formula & space group & functional & elastic stiffness C33 [GPa] \\
\hline
U3Be4W3O8 & Amm2 & ML-r2SCAN & 305 \\
Ge3Ga3Al2 & P-1 & ML-r2SCAN & 114 \\
LaAg3Al2 & C2/m & ML-r2SCAN & 127 \\
Sc3Cu2Zn4 & C2/m & ML-r2SCAN & 143 \\
BaSr2Mg6F18 & Pbcm & ML-r2SCAN+U & 144 \\
Sr2W7B8 & P4_2/m & ML-r2SCAN & 418 \\
Y5ScInRhN5 & Pnnm & ML-r2SCAN & 267 \\
Mg2CuSi & P2_1/m & ML-r2SCAN & 108 \\
Y3In2Ag5Sn3Ge2 & C2/m & ML-r2SCAN & 121 \\
BaAg3Sn & P4/nmm & ML-r2SCAN & 74 \\
SnMgF6 & R-3 & ML-r2SCAN & 91 \\
WRh2 & Cmmm & ML-r2SCAN & 493 \\
Ba3BN3 & Cmcm & ML-r2SCAN & 92 \\
Mg2AlSn & P4/mmm & ML-r2SCAN & 89 \\
CaNiPdSi2 & I-4m2 & ML-r2SCAN & 180 \\
Pd9GaBi2 & P4/mmm & ML-r2SCAN & 195 \\